Estimated by a model fitted to DFT

zinc-blende GaP in F-43m, Fe_Ga substitutional defect in the first coordination shell of the Ga monovacancy; surrogate HSE06 (remark: shallow levels aren't counted); +1/0 thermodynamic level below the CBM 2.16 eV
alpha-SnO in P4/nmm, complex of Al on the Sn sublattice and K substituting for Sn at nearest-neighbour separation; surrogate HSE06 (remark: shallow levels aren't counted); ε(0/-2) measured down from the conduction band edge 0.05 eV
diamond cubic Si in Fd-3m, Si vacancy immediately neighbouring Ag at a site normally held by Si; surrogate HSE06 (remark: shallow levels aren't counted); +1/0 level below the conduction band minimum 1 eV
ZB GaAs, complex of K at a Ga site and Sc at a Ga site; ML-predicted HSE06 (remark: shallow levels aren't counted); E_C − ε(-1/-2) 0.79 eV
4H-SiC, As on the C sublattice paired with Mg at a site normally held by Si at nearest-neighbour distance; ML-predicted HSE06 (remark: shallow levels aren't counted); depth of the +2/+1 level below the CBM 3.12 eV
bixbyite In2O3, single C atom replacing In in the first coordination shell of Sn on the In sublattice; estimated HSE06 (remark: shallow levels aren't counted); E_C − ε(+2/+1) 0.14 eV